Estimates, from a fitted model

# ML-estimated Debye temperature θ_D [K]; ML-estimated thermal conductivity λ [W/m·K]; ML-estimated linear thermal expansion coefficient [10⁻⁶ K⁻¹]; ML-estimated melting temperature T_m [K]
ScCoAsO | 370 8.1 12 1736
KYbTe2 | 160 1.39 21 1381
La3Sn4Cu4 | 280 11.5 15 1486
Zn2Os | 330 21.1 11 1501
Au14As11Pd8 | 170 10.7 15 903
POs2 | 360 17.1 7.1 2148
Ba3Ir2O7 | 300 2.26 13 1730
Ba0.36Sr0.64Pb3 | 130 12.9 22 975
La2K2In | 150 0.79 24 875
CuY2NiO5 | 430 3.69 8 1943
PrGa1.74Sn0.26 | 290 9.6 14 1527
In7GaP8 | 310 14.8 5.1 1268
FeF0.39Cl2.61 | 210 1.96 23 583
ZrNiGeAl | 420 14.7 11 1595
C2Pt2AlSb (space group #122) | 300 10.4 5.9 1313
Ba0.8188Tm0.0712Ir4P12 | 390 7.3 7.1 1853
IrCuGe | 270 12.0 12 1273
BaCoOsAs2 (space group #139) | 260 9.9 11 1572
SrAgSnAuSe4 | 150 0.422 15 1041
Ag3MoP4 | 260 2.58 12 1102
YbSmGa4 | 280 12.8 15 1469
YSiW2C | 370 17.5 7.2 2402
Nb0.93Hf0.07 | 260 26.9 7.7 2473
AgLaO | 240 12.8 15 1745